Estimates, from a fitted model

# ML-estimated S-wave velocity [km/s]; ML-estimated compression modulus [GPa]; ML-estimated melting point [K]
Ti5Be6PbO18: 4.4 175 1552
NaTl₂F₃: 1.4 29.8 675
ZrN0.187Ge0.748: 3.5 149 2324
O₄NiBi₂: 1.9 66 1324
Na₃SCl: 2.9 27.9 1141
F₂: 1.4 4.01 78.0
K₈Zn₁₇.₈₇Cu₀.₁₃Sb₂₈: 1.9 37.1 813
Rb₃Pb₂Br₇: 1.3 13.2 737
Zn₅SrTe₆: 1.9 41.1 1334
LuCo₀.₂Ni₀.₈Sb: 2.6 103 1677
Ga₀.₉₄Ge₀.₀₆: 2.1 62 434
Co5Si3: 3.6 208 1584
Nd₂Mn₃Cu₉Se₇ (space group P-6): 2.1 74 1273
Zr₀.₂Ti₀.₈: 2.7 98 1669
KFeAs: 2.3 35.2 1170
Sr₆Mg₉As₁₀: 3.1 47.5 1741
EuGe₆: 2.3 64 853
Mn₀.₉₉₁Mg₀.₀₈Ag₀.₀₂Zn₀.₀₀₉Te: 1.8 38.1 1282
Cs₂In₂Sb₃: 1.4 19.3 892
Sc₂V₃N₇: 4.6 190 1887
SO₁.₅₇N₀.₄ (space group P6/mmm): 1.9 11.4 333
Dy0.5Lu0.5: 1.7 44.6 1689
Ti3GeSi2: 4.3 142 2008
Nd2Mg12P7: 3.5 62 1649